Surrogate-model predictions for materials that may not exist:

When Al substituting for Ge in Ga4 Ge1 O8 (No. 12) is calculated with ML-r2SCAN with HSE06 band edges (remark: further charges may be stable), the trap level Et − Ev (0/-) is 1.43 eV.
We ran ML-HSE06 on Al3 B1 Pd2 S12 Zn2 (No. 148) and found that its estimated band-gap energy is 1.24 eV.
We ran ML-r²SCAN on a neutral O vacancy in AlAsO4 (P2/c) (O-rich) and found that its ΔEf is 3.56 eV.
When As4 Ba3 In2 (No. 62) is calculated with ML-HSEsol, the high-frequency dielectric constant is 9.6.
When MnAl2Sb2Se (P3m1) is calculated with ML-HSE06, the estimated band-gap energy is 1.41 eV.
When melt-quenched amorphous Fe-P-Si (22 at.% P and 20 at.% Si, balance Fe) is calculated with ML-r²SCAN (remark: a learned potential made the glass), the density ρ is 6.33 g cm⁻³.
When Ba1 Rh1 Sn1 Zn1 (No. 160) is calculated with ML-r²SCAN, the ΔHf is -0.53 eV atom⁻¹.
When Al2 La2 Zn3 (No. 12) is calculated with ML-r²SCAN, the G is 35.6 GPa.
When P substituting for Si in olivine-type Ca2SiSe4 is calculated with ML-HSE06 (remark: further charges may be stable), the trap level Et − Ev (+/0) is 2.12 eV.
When largely disordered Si3Ba on amorphous Al2O3 is calculated with ML-r²SCAN (remark: a learned potential made the glass), the work of separation W_sep without relaxation is 1.59 J/m2.
When the (110) surface of HfNiRhZn (F-43m) is calculated with ML-r²SCAN, the surface formation energy is 1.73 J/m2.
When melt-quenched amorphous Ti-Si-O (cation ratio Ti:Si = 53:47) is calculated with ML-r²SCAN (remark: a learned potential made the glass), the E_form is -2.94 eV atom⁻¹.
When Ba4 Cr4 Ge1 O17 Ru2 (No. 2) (300 K) is calculated with ML-r2SCAN+U, the monoisotopic lattice thermal conductivity is 4.5 W/m-K.
When a (1 1 0)-oriented surface of C15 Laves phase BaPt2 is calculated with ML-r²SCAN, the vacuum work function is 3.15 eV.
We ran ML-r²SCAN on Ir2 Si3 Ti3 W3 Zr3 (No. 63) and found that its compression modulus is 204 GPa.
We ran ML-HSE06+SOC on the junction between In0.5Al0.5As0.5625P0.4375 and Al0.4375Ga0.5625Sb, pseudomorphic on InP(001) (remark: this method failed a lab check) and found that its ΔEv (In0.5Al0.5As0.5625P0.4375 relative to Al0.4375Ga0.5625Sb) is -1.07 eV.
When the junction between In0.875Al0.125As and In0.9375Ga0.0625P, pseudomorphic on InP(001) is calculated with ML-HSE06+SOC (remark: this method failed a lab check), the ΔEc (In0.9375Ga0.0625P relative to In0.875Al0.125As) is 0.29 eV.
We ran ML-r2SCAN+rVV10 on amorphous Si86Ti14 oxide (remark: a learned potential made the glass) and found that its Young's modulus is 63 GPa.
When CdF2(110) with a NiAl(110) overlayer is calculated with ML-r2SCAN+rVV10 (remark: this method failed a lab check), the interfacial cleavage energy is 1.37 J/m2.
We ran ML-r2SCAN+rVV10 on a (3 1 -2)-oriented surface of Al1 As1 Se3 (No. 12) and found that its surface formation energy is 0.20 J/m2.
When Mg substituting for Y in yttrium molybdate (No. 32) is calculated with an ML model of the study of a defect (r2SCAN, against HSE06's band edges, with one trapped carrier's self-interaction removed) (remark: further charges may be stable), the defect formation energy E_f (EF at midgap, most favorable chemical potentials) is 1.37 eV.
We ran ML-r²SCAN on Co1 Cu2 Mg6 Ni3 Pt6 (No. 51) and found that its plasma frequency ωp is 4.01 eV.
We ran ML-r2SCAN+rVV10 on Rb2Pa2Se5 (Cmce) and found that its valence-band hole effective mass is 6.6 m_0.
We ran ML-r2SCAN and r2SCAN+rVV10 on BaBiAlS4 (P4/nbm) and found that its static k value is 24.4.